Surrogate-model predictions

scandium trialuminide (100) [Pm-3m]/dititanium nitride (210) [P42/mnm]; ML-estimated r2SCAN+rVV10; interface separation energy 3.42 J m⁻²
manganese(II) fluoride (100) [P42/mnm]/cadmium diarsenide (100) [I4122]; ML-estimated r2SCAN+rVV10; interface separation energy 0.39 J m⁻²
LaCd(110) [Pm-3m]/barium orthovanadate (0001) [R-3m]; ML-estimated r2SCAN+rVV10 (remark: this method failed a lab check: work of separation); interface separation energy 0.67 J m⁻²
P-3m1 Sb2Te(0001) on Pnma Ru2Si(010); ML-estimated r2SCAN+rVV10; interface separation energy 1.64 J m⁻²